Neural-network predictions for possibly hypothetical materials:

- Mn3CrO6 (space group R-3), at 300 K: ML-r²SCAN+U lattice contribution to thermal conductivity in the isotopically pure limit 7.3 W/(m·K)
- La8SbSe3O4 (space group R-3m): ML-r²SCAN+rVV10 rigidity modulus 41.8 GPa
- TlInCl3 (space group P21/c): ML-r²SCAN+rVV10 rigidity modulus 5.9 GPa
- BaRuIr2Ga4 (space group R-3m): ML-r2SCAN plasma frequency ωp 3.79 eV
- β-(Al0.25Ga0.75)2O3/β-(Al0.75In0.25)2O3 heterojunction, strained to β-Al0.75Ga1.25O3 (001): an ML model of a dielectric-dependent hybrid with spin–orbit coupling (remark: this method failed a lab check) conduction band discontinuity ΔEc (positive if higher in β-Al1.5In0.5O3) 0.35 eV
- Ru (space group P6_3/mmc), dilute Au solute: ML-r2SCAN impurity solution energy relative to its pure element 1.45 eV
- C16H18N2O3 (space group P2_1): ML-HSE06 estimated VBM–CBM gap 4.21 eV
- a-(Al0.84B0.16)2O3: ML-r²SCAN+rVV10 (remark: a learned potential made the glass) dens. 3.01 g/cm³
- GaSi2C2N (space group P3m1), (10-11) surface: ML-r2SCAN E_vac − E_VBM 5.20 eV
- amorphous Zn0.6Ti0.4O1.02N0.25 on GaN: ML-r²SCAN with hybrid band edges (remark: a learned potential made the glass; this method failed a lab check) electron tunneling barrier 0.63 eV
- Cu (space group Fm-3m), dilute Mn solute: ML-r2SCAN impurity solution energy relative to its pure element 0.16 eV
- GaNi6Ti (space group P4/mmm), (112)-oriented surface: ML-r2SCAN vacuum work function 4.84 eV
- BaMgPF (space group P4/nmm), (001) surface, from the bulk band edges: ML-HSE06 E_vac − E_VBM 3.21 eV
- amorphous Ga27Ge23Te50: ML-r²SCAN+rVV10 (remark: a learned potential made the glass) Young's modulus E 34.0 GPa
- Mg2Sn4O (space group C2/m), (001)-oriented surface: ML-r2SCAN vacuum work function 4.38 eV
- Ba2MgP2 (space group Ibam): ML-GW (G₀W₀@r²SCAN) estimated VBM–CBM gap 1.82 eV
- amorphous Al36Mg30Ta23Si11 oxide: ML-r2SCAN (remark: a learned potential made the glass) formation energy -3.01 eV/atom
- Ag2H2P2O7 (space group P-1): ML-r2SCAN estimated VBM–CBM gap 2.70 eV
- Pt2PdRb2S4 (space group Fmmm): ML-HSE06 estimated VBM–CBM gap 1.97 eV
- a-Y45.5O27.3N27.3: ML-r2SCAN (remark: a learned potential made the glass) zero-frequency dielectric constant 20.8
- RuAl (110) coating on N-ended TaN (10−12) (tungsten carbide type): ML-r²SCAN+rVV10 (remark: this method failed a lab check) W_sep 2.80 J m⁻²
- BaZr3Ge2 (space group P6/mmm), (20-21) surface: ML-r2SCAN vacuum work function 3.00 eV
- Co3Cr2 (space group I4/mmm): ML-r2SCAN plasma frequency ωp 3.32 eV
- IrNi4 (space group P-3): ML-r2SCAN bulk modulus K 239 GPa